Machine-learning estimates, not calculations

Task: estimate the ML-predicted HSE06 result for the Nb_Ga substitutional defect directly beside a single Be atom replacing Ga in zinc-blende GaP.
Answer: binding energy of the pair in charge state +1 0.64 eV

Q: What does ML-HSE06 give for the nearest-neighbour pair of one Mg atom in place of a host Al atom and a single Ca atom replacing Al in θ-Al2O3 (space group C2/m)?
A: The pair binding energy (Ca_Al(+1) + Mg_Al(0) → Ca_Al–Mg_Al(+1)) is 0.66 eV.

Q: What does ML-predicted HSE06 give for the first-neighbour pair formed by the Se-on-Te substitution and a single In atom replacing Cd in cubic CdTe?
A: The reaction energy gain for In_Cd(+1) + Se_Te(0) → In_Cd–Se_Te(+1) is 0.09 eV.

Task: estimate the ML-estimated HSE06 result for Ca occupying one Ga site paired with C occupying one N site at nearest-neighbour distance in wurtzite GaN (space group P63mc).
Answer: fixed-charge binding energy for C_N(+3) + Ca_Ga(+1) → C_N–Ca_Ga(+4) 3.26 eV

Task: estimate the ML-estimated HSE06 result for Ge on Mo's site next to N on S's site in 2H-MoS2.
Answer: complex binding energy for total charge -2 -0.3 eV

Task: estimate the ML-estimated HSE06 result for the As_In-C_In pair in zinc-blende InP.
Answer: stabilization energy of the pair in As_In(+1) + C_In(+1) → As_In–C_In(+2) 0.23 eV

Task: estimate the ML-estimated HSE06 result for the Cd_Hf-Li_i pair in monoclinic HfO2.
Answer: complex binding energy for total charge +1 0.46 eV

Task: estimate the surrogate HSE06 result for Re substituting for Si next to an extra, interstitial Fe atom in silicon.
Answer: fixed-charge binding energy for Re_Si(+1) + Fe_i(0) → Re_Si–Fe_i(+1) 0.54 eV